Predictions of a model fitted to DFT for known or invented materials:

interface between platinum(001) and aluminum phosphate (10−12); ML-r2SCAN+rVV10 with HSE06 band edges; ΦBn 3.66 eV
interface between tin(100) and yttrium orthovanadate (100); ML-r2SCAN+rVV10 with HSE06 band edges; ΦBn 0.29 eV
interface between gold(001) and yttrium disilicate (111); ML-r2SCAN+rVV10 with HSE06 band edges; ΦBn 3.23 eV
Ga(010) on MgSiN2(100) (β-NaFeO2 structure); ML-r2SCAN+rVV10 with HSE06 band edges; ΦBn 2.96 eV